Estimated by a model fitted to DFT

A Mo-for-Al substitution next to a N vacancy defect in AlN (aluminum nitride) was studied in surrogate HSE06, where its binding energy (positive if they attract) (Mo_Al(+2) + v_N(+1) → Mo_Al–v_N(+3)) equals -0.43 eV.